Surrogate-model predictions

ML-HSE06 run on corundum (aluminium oxide), defect pair of Li at an interstitial site and Zn replacing Al (remark: shallow levels aren't counted) finished: transition level (0/−2) above Ev = 7.85 eV
estimated HSE06 run on α-gallium(III) nitride, defect pair of O at an interstitial site and H at an interstitial site (remark: shallow levels aren't counted) finished: transition level (+1/−1) above Ev = 2.03 eV
ML-estimated HSE06 run on monoclinic hafnium dioxide, defect pair of the O self-interstitial and In replacing Hf (remark: shallow levels aren't counted) finished: donor level (+1/0) above Ev = 1.25 eV
ML-HSE06 run on α-quartz SiO2 (P3221), vacancy of O next to interstitial Cr finished: pair binding energy (positive means attraction) for EF at midgap = 0.93 eV
ML-HSE06 run on diamond cubic elemental silicon, defect pair of F at an interstitial site and Cu at an interstitial site finished: pair binding energy (positive means attraction) for EF at midgap = 0.4 eV
ML-estimated r2SCAN run on cadmium(II) telluride (F-43m), migration of the S interstitial, zinc-blende, 2- charge state finished: migration barrier = 1.08 eV
ML-predicted HSE06 run on monoclinic gallia, defect pair of Mo replacing Ga and Mo replacing Ga (remark: shallow levels aren't counted) finished: double donor level (+2/+1) above Ev = 2.72 eV
ML-HSE06 run on wurtzite AlN (P63mc), Hf on Al's site next to interstitial K (remark: shallow levels aren't counted) finished: acceptor ionization energy (0/−1) = 5.33 eV
estimated HSE06 run on α-beryllia, defect pair of P replacing O and F replacing O (remark: shallow levels aren't counted) finished: transition level (−2/−4) above Ev = 9.4 eV
estimated HSE06 run on 2H-tungsten(IV) selenide (P63/mmc), defect pair of a W vacancy and F replacing Se finished: pair binding energy (positive means attraction) for neutral pair from neutral constituents = 2.29 eV
surrogate HSE06 run on alpha-quartz GeO2 (P3121), interstitial F next to interstitial Fe (remark: shallow levels aren't counted) finished: acceptor ionization energy (0/−1) = 4.65 eV
estimated HSE06 run on zinc-blende GaAs (F-43m), Sc on Ga's site next to a vacancy of Ga finished: pair binding energy (positive means attraction) for Sc_Ga^× + V_Ga′ → (Sc_Ga–V_Ga)′ = 0.18 eV